According to ML-r²SCAN, Mg2N12Sc6SrV3 [P312, trigonal] has a resistivity times mean free path along best axis of 42.5 ×10⁻¹⁶ Ω m².
According to ML-r²SCAN, Al4Ba2Cu3Zn [P-4m2, tetragonal] has a resistivity times mean free path along best axis of 11.5 ×10⁻¹⁶ Ω m².
According to ML-r²SCAN, AgAl6Ga [R-3, rhombohedral] has a resistivity times mean free path along best axis of 7.4 ×10⁻¹⁶ Ω m².
At the ML-r²SCAN level, Cr6Ge6Ho [P6/mmm, hexagonal] shows a resistivity times mean free path along best axis of 24.3 ×10⁻¹⁶ Ω m².
According to ML-r²SCAN, BeNbRhZr [P2_1/m, monoclinic] has a resistivity times mean free path along best axis of 10.5 ×10⁻¹⁶ Ω m².
According to ML-r²SCAN, BaSc2Zn6 [P6/mmm, hexagonal] has a resistivity times mean free path along best axis of 10.5 ×10⁻¹⁶ Ω m².
According to ML-r²SCAN, Fe5Ta4Ti [P4/mmm, tetragonal] has a resistivity times mean free path along best axis of 10.7 ×10⁻¹⁶ Ω m².
At the ML-r²SCAN level, Au4MnSn2 [C2/m, monoclinic] shows a resistivity times mean free path along best axis of 13.3 ×10⁻¹⁶ Ω m².
At the ML-r²SCAN level, Ca2OZr [Amm2, orthorhombic] shows a resistivity times mean free path along best axis of 22.8 ×10⁻¹⁶ Ω m².
According to ML-r²SCAN, MoNb9SnTa4 [P-6m2, hexagonal] has a resistivity times mean free path along best axis of 9.0 ×10⁻¹⁶ Ω m².
According to ML-r²SCAN, AuCuTi [P-6m2, hexagonal] has a resistivity times mean free path along best axis of 9.2 ×10⁻¹⁶ Ω m².
At the ML-r²SCAN level, Ca3Rh2Sn7 [Cmmm, orthorhombic] shows a resistivity times mean free path along best axis of 13.4 ×10⁻¹⁶ Ω m².
At the ML-r²SCAN level, ZrTiB2 [Amm2] shows a resistivity times mean free path along best axis of 6.37 ×10⁻¹⁶ Ω m².
At the ML-r²SCAN level, CuMoSSb [Pbcm, orthorhombic] shows a resistivity times mean free path along best axis of 35.5 ×10⁻¹⁶ Ω m².
According to ML-r²SCAN, B6Hf2Mg [P6/mmm, hexagonal] has a resistivity times mean free path along best axis of 15.6 ×10⁻¹⁶ Ω m².
According to ML-r²SCAN, AlGa2Y [Pnma, orthorhombic] has a resistivity times mean free path along best axis of 27.1 ×10⁻¹⁶ Ω m².